formula	theory	interface energy E_int [J/m²]
ScNi2Ga on ZnS(001)	ML-DFT-r2SCAN	-0.52